Surrogate-model predictions

| Compound | Space group | System | Method | Remark | Result |
|---|---|---|---|---|---|
| monoclinic HfO2 | P21/c | In_Hf-Li_Hf pair | ML-estimated HSE06 | shallow levels aren't counted | E(-1/-2) − E_VBM 1.41 eV |
| monoclinic Ga2O3 | - | nearest-neighbour configuration of P at a site normally held by Ga and Zn occupying one Ga site | ML-HSE06 | shallow levels aren't counted | thermodynamic charge transition level (+1/-1) from the valence band 4.1 eV |
| sphalerite ZnSe | - | C in place of one Se atom beside Ag substituting for Zn | estimated HSE06 | - | complex binding energy, Ag_Zn(-1) + C_Se(0) → Ag_Zn–C_Se(-1) 0.55 eV |
| silicon | - | nearest-neighbour pair of one N atom in place of a host Si atom and an interstitial Fe atom | estimated HSE06 | - | binding energy of the complex formed via N_Si(0) + Fe_i(+1) → N_Si–Fe_i(+1) 1.02 eV |